Surrogate-model predictions (not first-principles results):

Formula & Theory & Remark & Schottky barrier to the conduction band [eV] \\
\hline
1L bismuth telluride supported on AuIn$_2$ (111) & ML-r2SCAN+rVV10 with HSE06 band edges & this method failed a lab check & -0.7 \\
1L phosphorene supported on niobium diselenide & ML-r2SCAN+rVV10 with HSE06 band edges & this method failed a lab check & 1.3 \\